Rough figures, taken from calculations and perturbed at random.

For C on O's site next to Ti on Hf's site in monoclinic HfO2 (P21/c), the metastable transition level ε(+1/0) measured down from the CBM at the approximate HSE06 hybrid DFT level of theory is 2.08 eV.
Density functional theory with approximate r2SCAN+rVV10 with HSE06 band edges puts the p-type Schottky barrier for tetragonal Mo<sub>2</sub>N (001) on cubic CoO (100) (remark: this method failed a lab check: a barrier's change between two metals on one substrate) at about 1.7 eV.
We consider the Bi impurity in Ag at T = 500 K, for which the approximate r2SCAN meta-GGA intergranular segregation free energy is -0.5 eV.
Within approximate HSE06 hybrid DFT, the E<sub>b</sub> (neutral defects, positive means attraction) for a complex of a nitrogen substitutional on oxygen and a nitrogen substitutional on oxygen in beta-gallium sesquioxide (C2/m, #12) comes to 1.5 eV.
Approximate r2SCAN+rVV10 predicts the work of interfacial separation for tetragonal ZnF<sub>2</sub> (110)/rhombohedral RbDyO<sub>2</sub> (0001) to be about 0.12 J m-2.
Estimated 3D migration barrier for magnesium-vacancy-assisted migration of magnesium-site tin in magnesium monoxide (q=0) (approximate r2SCAN meta-GGA): 3.1 eV.
